Surrogate-model predictions

With ML-hybrid DFT (HSE06), we obtain for NiFe3(P2O7)2 (space group P21/c) a predicted energy band gap of 3.4 eV.

Calculations on ordered Sr₀.₅Ca₀.₅PF₇ (space group Cmm2) with ML-hybrid DFT (HSE06) yield a predicted energy band gap of 9.4 eV.

Calculations on Cr₄Zn₅Mn₆N₅ (space group Cm) with ML-DFT (r2SCAN) yield a resistivity ρ at 300 K of 103 μΩ-cm.

With ML-hybrid DFT (HSE06), we obtain for Cu₂₁ThYGeAs₄ (space group R3m) a predicted energy band gap of 0.0 eV.

With ML-r²SCAN+rVV10, we obtain for La₄Ca₃₅TeP₂₄(110) surface (space group Cm) an E_vac − EF of 2.7 eV.

Calculations on Ta₄HgS₈ (space group P6₃/mmc) with ML-DFT (r2SCAN) yield a formation enthalpy of -1.1 eV per atom.

Calculations on the interface of SiSn (Sn fraction 0.03125) with SiGe (Ge fraction 0.84375) grown on Si₀.₃₇₅Ge₀.₆₂₅(001) with ML-HSE06 with spin–orbit coupling (remark: this method failed a lab check) yield a valence band offset ΔEv (positive if lower in the second layer) of -0.5 eV.

Calculations on sodium niobate (NaNbO₃) (space group I4/m) (temperature: 300) with ML-DFT (r2SCAN) yield a κL (avg., isotopically pure, 300 K, r2SCAN-BTE) of 2.1 W/m·K.

With ML-r²SCAN+rVV10, we obtain for ZnCa₇Te₈(110) surface (space group F-43m) (from the bulk band edges) an ionisation energy of 5.6 eV.

Calculations on a neutral V(P) center in FeCaP (space group P4/nmm) (under phosphorus-rich conditions) with ML-DFT (r2SCAN) yield an E_f of 3.9 eV.

With ML-HSE06 with spin–orbit coupling, we obtain for the interface of AlGaAs (Al fraction 0.0625) with AlGaP (Al fraction 0.5) grown on GaAs(001) (remark: this method failed a lab check) a conduction band offset ΔEc (positive if lower in the first layer) of -0.1 eV.

With ML-DFT (r2SCAN), we obtain for amorphous Y₀.₇₄Ta₀.₂₆O₁.₇₆ (remark: a learned potential made the glass) a low-frequency dielectric constant of 20.

With ML-r²SCAN+rVV10, we obtain for a film of SrSb₂O₆ (11-20) on ZnSiO₃ (100) (remark: this method failed a lab check) a W_sep of 1.4 J m-2.

Calculations on a HfNi₂Ga contact to Si (110) with ML-DFT (r2SCAN) yield an interfacial energy σ of 0.3 J m-2.

Calculations on a V(O) center in ordered Ga₁.₇₅Al₀.₂₅O₃ (space group P-1) (optimal growth conditions for forming the defect) with ML-r²SCAN with HSE06 band edges (remark: further charges may be stable) yield a defect formation energy with EF halfway between the VBM and CBM of 0.3 eV.

With ML-r²SCAN with HSE06 band edges, we obtain for a Cuᵢ center in magnesium fluoride (MgF₂) (space group Fm-3m) (remark: further charges may be stable) an acceptor ionization energy (0/−) of 8.1 eV.

With ML-r²SCAN+rVV10, we obtain for P-1 HfZrO4(001) [baddeleyite (001)] on Fm-3m KF(100) (remark: this method failed a lab check) a W_sep of 0.8 J m-2.

With ML-r²SCAN+rVV10, we obtain for In₂Cs₄SbTe₂As (space group Cmc2₁) a formation enthalpy of -0.8 eV per atom.

Calculations on a Ga(Te) center in NbAu₃Te₄ (space group P-43m) (optimal growth conditions for forming the defect) with ML-r²SCAN+rVV10 with HSE06 band edges (remark: further charges may be stable) yield a defect formation energy with EF halfway between the VBM and CBM of 1.8 eV.

Calculations on the interface of InGaAs (In fraction 0.6875) with ZnCdSe (Zn fraction 0.25) grown on GaAs(001) with ML-HSE06 with spin–orbit coupling (remark: this method failed a lab check) yield a conduction band offset ΔEc (positive if lower in the first layer) of 0.1 eV.

With an ML model of a learned potential, we obtain for amorphous Si48Mg45Ni7 oxide a mass per unit volume of 2.6 g/cm3.

With ML-DFT (r2SCAN), we obtain for crystalline VN in contact with SiO₂ (remark: a learned potential made the glass; this method failed a lab check) a gate electrode EWF of 4.0 eV.

With ML-r²SCAN+rVV10 with HSE06 band edges, we obtain for a Cd(Mg) center in ordered Mg₀.₇₅Cd₀.₂₅Se (space group Pmn2₁) (optimal growth conditions for forming the defect) (remark: further charges may be stable) a defect formation energy with EF halfway between the VBM and CBM of 0.0 eV.

Calculations on Tb on Mg's site in Li2Mg2(SO4)3 (space group Pbcn) with ML-hybrid DFT (HSE06) (remark: further charges may be stable; 4f levels left out) yield an E(+/0) - E_VBM of 5.6 eV.